# A fitted model's guesses for materials that may not exist (not calculations)

an ML model of a dielectric-dependent hybrid+SOC predicts that the KTaO₃/LiTaO₃ interface, pseudomorphic on NdScO₃(001) (remark: this method failed a lab check) has a valence band step from LiTaO₃ to KTaO₃ of -0.06 eV.
an ML model of a dielectric-dependent hybrid+SOC gives the Sr₀.₅Ca₀.₅TiO₃/BiAl₀.₂₅Sc₀.₇₅O₃ interface, pseudomorphic on LaScO₃(001) (remark: this method failed a lab check) a valence band step from BiAl₀.₂₅Sc₀.₇₅O₃ to Sr₀.₅Ca₀.₅TiO₃ of -0.52 eV.
an ML model of a dielectric-dependent hybrid+SOC predicts that the La₀.₅Bi₀.₅Al₀.₂₅Sc₀.₇₅O₃/K₀.₅Ag₀.₅Ta₀.₅Nb₀.₅O₃ interface, pseudomorphic on SrTiO₃(001) (remark: this method failed a lab check) has a valence band step from K₀.₅Ag₀.₅Ta₀.₅Nb₀.₅O₃ to La₀.₅Bi₀.₅Al₀.₂₅Sc₀.₇₅O₃ of 0.63 eV.
an ML model of a dielectric-dependent hybrid+SOC gives the SrSn₀.₇₅Ti₀.₂₅O₃/Ba₀.₅Sr₀.₅Zr₀.₅Ge₀.₅O₃ interface, pseudomorphic on BaTiO₃(001) (remark: this method failed a lab check) a valence band step from Ba₀.₅Sr₀.₅Zr₀.₅Ge₀.₅O₃ to SrSn₀.₇₅Ti₀.₂₅O₃ of -0.09 eV.
an ML model of a dielectric-dependent hybrid+SOC gives the NaTaO₃/Y₀.₅Bi₀.₅GaO₃ interface, pseudomorphic on LaScO₃(001) (remark: this method failed a lab check) a valence band step from Y₀.₅Bi₀.₅GaO₃ to NaTaO₃ of -0.74 eV.
an ML model of a dielectric-dependent hybrid+SOC gives the NaSbO₃/CaSn₀.₂₅Ti₀.₇₅O₃ interface, pseudomorphic on NdScO₃(001) (remark: this method failed a lab check) a valence band step from CaSn₀.₂₅Ti₀.₇₅O₃ to NaSbO₃ of -0.43 eV.
an ML model of a dielectric-dependent hybrid+SOC gives the LaGa₀.₂₅In₀.₇₅O₃/PbZrO₃ interface, pseudomorphic on CaSnO₃(001) (remark: this method failed a lab check) a valence band step from PbZrO₃ to LaGa₀.₂₅In₀.₇₅O₃ of -0.65 eV.
an ML model of a dielectric-dependent hybrid+SOC predicts that the β-Al₀.₅In₀.₂₅Ga₁.₂₅O₃/β-Al₀.₇₅In₀.₂₅GaO₃ interface, pseudomorphic on β-Sc₂O₃(001) (remark: this method failed a lab check) has a valence band step from β-Al₀.₇₅In₀.₂₅GaO₃ to β-Al₀.₅In₀.₂₅Ga₁.₂₅O₃ of 0.10 eV.